Estimated by a model fitted to DFT

Crystal	Theory	Work of separation [J/m²]
wurtz-stannite Cu2HgSiSe4(110)/cubic CaO(100)	surrogate r2SCAN+rVV10	0.42
cubic HfRu(110)/C15 NdPt2(100)	surrogate r2SCAN+rVV10	3.66